Neural-network predictions for real and hypothetical materials.

Q: What does ML-r2SCAN give for Cs3OsO5 (space group I4mm, #107)?
A: The effective hole mass is 21.2 m_e.

Task: estimate the ML-r²SCAN+rVV10 result for BaAg2GeOS3 (space group P1, #1).
Answer: effective hole mass 0.57 m_e